Properties predicted by machine learning for materials that may not exist:

Calculations on LaHf$_9$Ti$_3$FeSnPd$_7$ (space group No. 160) with ML-r²SCAN yield a D(E$_F$) of 0.692 per eV per atom.